Surrogate-model predictions

Calculations on Sc on Zr's site next to a vacancy of Zr in monoclinic ZrO2 with ML-estimated HSE06 (remark: shallow levels aren't counted) yield a ε(-2/-3) − E_V of 2.16 eV.

With ML-r2SCAN, we obtain for substitutional Br on the Zr sublattice diffusing with a Zr vacancy in ZrN [Fm-3m] (rock-salt) a kinetic barrier to long-range diffusion of 3.23 eV.